## aluminum arsenide/GaAs0.4375Sb0.5625 heterojunction, coherently strained to (001)-oriented AlAs0.625Sb0.375
ML-HSE06+SOC results
remark: this method failed a lab check
valence band step from the second layer to the first layer: -0.95 eV

## Na3NiIr2O9 (P-3m1)
ML-r²SCAN+U results
formation enthalpy: -1.20 eV/atom

## AsBr6KRb2 (No. 225)
ML-r²SCAN+rVV10 results
formation enthalpy: -1.36 eV/atom

## glassy 60.1SiO2-26.6B2O3-13.3P2O5 (mol%)
ML-r²SCAN with HSE06's shift results
remark: a learned potential made the glass; this method failed a lab check
predicted E_Tauc: 7.87 eV